Machine-learning estimates, not calculations

| compound | theory | work of separation [J/m²] |
|---|---|---|
| Au(110) (Fm-3m)/Y3Ge4(001) (Cmcm) | estimated r2SCAN+rVV10 | 2.7 |